Compound & Symmetry & System & Functional & Remark & ε(0/−) − Ev [eV] \\
\hline
ordered In0.25Al0.75N & P-43m, cubic & Mg at the In position & ML-r2SCAN with HSE06 band edges & further charges may be stable & 0.96 \\
silver beryllium tin selenide Ag2BeSnSe4 & I-4, tetragonal & Cr at the Sn position & ML-r2SCAN+rVV10 with HSE06 band edges & further charges may be stable & 0.99 \\
Mg2GeO4 & Fd-3m & C on O's site & ML-r2SCAN with HSE06 band edges & further charges may be stable & 3.99 \\
Nd3AsSe3 & P213, cubic & As vacancy defect & ML-HSE06 hybrid DFT & further charges may be stable; 4f levels left out & 1.60 \\
BaY4Si5O17 & P21/m, monoclinic & Na at the Ba position & ML-HSE06 hybrid DFT & further charges may be stable & 0.76 \\
Cs3SbO3 & I-43m & Sb on Cs's site & ML-HSE06 hybrid DFT & further charges may be stable & 2.89 \\
strontium rhodium tantalum oxide Sr2RhTaO6 & I4/m, tetragonal & Mn at the Ta position & ML-r2SCAN with HSE06 band edges & further charges may be stable & 0.98 \\
BaSi7N10 & Pc, monoclinic & C at the N position & ML-r2SCAN with HSE06 band edges & further charges may be stable & 1.93 \\
cesium rubidium gadolinium fluoride CsRb2GdF6 & C2/m, monoclinic & Ni at the Gd position & ML-DD-RSH-CAM & further charges may be stable & 4.99 \\
Zn2SnSiP4 & I-4 & Al on Sn's site & ML-r2SCAN with HSE06 band edges & further charges may be stable & 0.02 \\
AgScP2Se6 & P-31c, trigonal & C at the Se position & ML-HSE06 hybrid DFT & further charges may be stable & 0.78 \\
LuNbO4 & C2/c & Ni on Nb's site & ML-r2SCAN with HSE06 band edges & further charges may be stable & 1.42 \\
Ag6Se10O33 & P-1, triclinic & Se vacancy defect & ML-r2SCAN with HSE06 band edges & further charges may be stable & 1.25 \\
ScSbO4 & P2/c, monoclinic & Sb on the Sc site & ML-r2SCAN with HSE06 band edges & further charges may be stable & 4.55 \\
strontium zinc oxide Sr2ZnO3 & Pnma, orthorhombic & Al at the Zn position & ML-r2SCAN with HSE06 band edges & further charges may be stable & 4.29 \\
silver beryllium aluminum oxide AgBe2AlO4 & I-42m, tetragonal & Ag on the Be site & ML-r2SCAN with HSE06 band edges & further charges may be stable & 1.69 \\